Estimates from a network trained on simulations for possibly hypothetical materials

## glassy 65TiO₂–35SiO₂ (mol%)
ML-r2SCAN+rVV10 results
remark: a learned potential made the glass
Young's modulus: 86 GPa

## Cmcm CaSO4(100) on Pnma YF3(101)
ML-r2SCAN+rVV10 with HSE06 band edges results
valence offset (film less substrate): 2.21 eV

## In₀.₃₁₂₅Ga₀.₆₈₇₅As/Al₀.₅₆₂₅Ga₀.₄₃₇₅As heterojunction, strained to In₀.₆₈₇₅Ga₀.₃₁₂₅P (001)
ML-HSE06 with spin–orbit coupling results
remark: this method failed a lab check
electron barrier from the first layer into the second: 0.69 eV

## Bi₃SbSe₆ in R3m, #160, neutral V_Se defect, selenium chemical potential at its upper limit
ML-r2SCAN+rVV10 results
formation energy: 1.79 eV